Task: estimate the ML-r²SCAN result for BiEuSr3O6 [P42/mmc].
Answer: cohesion energy 5.05 eV per atom

Q: What does ML-r²SCAN give for Ca2BeSe3 [Cc]?
A: The cohesion energy is 4.27 eV per atom.

Q: What does ML-r²SCAN give for Zr5Sc2CsN8 [R-3m]?
A: The cohesion energy is 6.57 eV per atom.

Q: What does ML-r²SCAN give for Pd5Mo2Ga12CaBa [P4mm]?
A: The cohesion energy is 3.83 eV per atom.